Estimates for ideal, clean interfaces

[ML-predicted r2SCAN+rVV10] orthorhombic PtGe₂ (101) with a β-Ta₂N (0001) overlayer: W_sep = 3.99 J m-2
[ML-predicted r2SCAN+rVV10] trigonal La₂O₂Se (0001) with an α-Pt₂Si (112) overlayer (remark: this method failed a lab check: work of separation): W_sep = 1.09 J m-2
[ML-predicted r2SCAN+rVV10] monoclinic SrAl₄O₇ (110) with an orthorhombic ScGe (111) overlayer (remark: this method failed a lab check: work of separation): W_sep = 1.63 J m-2
[ML-predicted r2SCAN+rVV10] L12 ThRh₃ (100) with a monoclinic Ir₄Si₅ (001) overlayer: W_sep = 5.83 J m-2
[ML-predicted r2SCAN+rVV10] P6/mmm ThNi2(0001) on Im-3m Na(100): W_sep = 1.56 J m-2
[ML-predicted r2SCAN+rVV10] monoclinic MgWO₄ (110) with a hexagonal Ru (10-10) overlayer (remark: this method failed a lab check: work of separation): W_sep = 1.46 J m-2
[ML-predicted r2SCAN+rVV10] hexagonal Zr₅Al₃C (10-11) with a tetragonal MnPd (101) overlayer: W_sep = 3.22 J m-2
[ML-predicted r2SCAN+rVV10] tetragonal Cu₂ZnSiTe₄ (110) with a hexagonal WC (10-10) overlayer (remark: this method failed a lab check: work of separation): W_sep = 1.19 J m-2
[ML-predicted r2SCAN+rVV10] rhombohedral Sr₂NI (10-11) with a cubic LaMg (100) overlayer (remark: this method failed a lab check: work of separation): W_sep = 0.82 J m-2
[ML-predicted r2SCAN+rVV10] cubic RbF (100) with a cubic LaNi₂ (100) overlayer (remark: this method failed a lab check: work of separation): W_sep = 0.64 J m-2
[ML-predicted r2SCAN+rVV10] P21/c Pd7Se2(001) on P63/mmc RhTe(10-10): W_sep = 1.61 J m-2
[ML-predicted r2SCAN+rVV10] hexagonal V₂AlC (0001) with a hexagonal Pt₂Ge (11-21) overlayer: W_sep = 4.83 J m-2
[ML-predicted r2SCAN+rVV10] AuCu3-type TmIn₃ (111) with a cubic LaSn₃ (111) overlayer: W_sep = 1.71 J m-2
[ML-predicted r2SCAN+rVV10] antifluorite Rh₂P (111) with a trigonal NiTe₂ (0001) overlayer: W_sep = 1.79 J m-2
[ML-predicted r2SCAN+rVV10] monoclinic Sc₂Si₂O₇ (010) with an α-MoGe₂ (001) overlayer (remark: this method failed a lab check: work of separation): W_sep = 1.32 J m-2
[ML-predicted r2SCAN+rVV10] P2/c YTaO4(001) on C2/c GdNbO4(010): W_sep = 1.97 J m-2
[ML-predicted r2SCAN+rVV10] rhombohedral MoS₂ (0001) with a hexagonal CdS (0001)B overlayer: W_sep = 0.36 J m-2
[ML-predicted r2SCAN+rVV10] half-Heusler TmNiSb (110) with an orthorhombic Zr₂Se (010) overlayer (remark: this method failed a lab check: work of separation): W_sep = 2.27 J m-2
[ML-predicted r2SCAN+rVV10] I4/mcm Nb5Ge3(101) on P63/mmc WSe2(0001) (remark: this method failed a lab check: work of separation): W_sep = 0.88 J m-2
[ML-predicted r2SCAN+rVV10] zircon-type GdVO₄ (100) with a CrB-type TaB (001) overlayer (remark: this method failed a lab check: work of separation): W_sep = 1.83 J m-2
[ML-predicted r2SCAN+rVV10] Fm-3m HoTe(100) on P4/mmm BaNb4O6(001): W_sep = 1.87 J m-2
[ML-predicted r2SCAN+rVV10] monoclinic ZrSe₃ (001) with a β′-NbRu (110) overlayer (remark: this method failed a lab check: work of separation): W_sep = 2.41 J m-2
[ML-predicted r2SCAN+rVV10] P63/mmc TaS2(0001) on R-3m RbLaSe2(0001) (remark: this method failed a lab check: work of separation): W_sep = 0.4 J m-2
[ML-predicted r2SCAN+rVV10] monoclinic MgV₂O₆ (001) with a trigonal SiO₂ (01-11) overlayer: W_sep = 1.61 J m-2